# Predictions of a model fitted to DFT for materials that may not exist (not simulated directly)

ScGeS₂(BS₃) (Pnnm, #58) by ML-DFT (r2SCAN) → estimated band-gap energy 1.73 eV
TiAl₂FeB₄P (I4̄m2, #119), (112) slab by ML-DFT (r2SCAN) → adsorption energy E_ads of H at the r2SCAN level -0.73 eV
amorphous Ge34As21Se26Te19 by ML-r2SCAN+rVV10 (remark: a learned potential made the glass) → mass density 4.90 g/cm3
Cs₃AsTe₃ (R3m, #160), (123̄2) slab by ML-RPBE → adsorption energy of CO calculated with the RPBE functional -0.12 eV
PmInSiO5 (P212121) by ML-DFT (r2SCAN) (remark: 4f levels left out) → estimated band-gap energy 3.80 eV
MgPdAu₆ (Fm3̄m, #225) by ML-DFT (r2SCAN) → estimated band-gap energy 0.00 eV
amorphous Ge37As11Sb8Se44 by ML-hybrid DFT (HSE06) (remark: a learned potential made the glass) → estimated energy gap excluding band tails 1.70 eV
Al₀.₉Se₀.₁O₁.₅₅/GaN heterojunction by ML-r2SCAN with hybrid band edges (remark: a learned potential made the glass; this method failed a lab check) → ΔE_c (insulator minus the semiconductor) 2.56 eV
trigonal SrMg₂As₂(0001)/SiC(110) (F4̄3m) heterojunction by ML-r2SCAN+rVV10 with HSE06 band edges → valence band offset of the film with respect to the substrate 0.51 eV
Au₄O(SeO₄) (I4̄, #82) by ML-hybrid DFT (HSE06) → estimated band-gap energy 1.91 eV
La6ScAg5 (Cmmm) by ML-DFT (r2SCAN) → free-carrier plasma frequency 2.94 eV
Hf2ZrTiSb2N2 (P63mc) by ML-DFT (r2SCAN) → enthalpy of formation -1.20 eV/atom